Surrogate-model predictions

compound  method  remark  separation work [J/m2]
Al(111)/WO2(111) (tugarinovite structure)  ML-r2SCAN+rVV10  this method has passed no lab check, and failed one on pairs that react  2.13
Na(110)/CoSi2(111) (fluorite structure)  ML-r2SCAN+rVV10  this method has passed no lab check, and failed one on pairs that react  1.78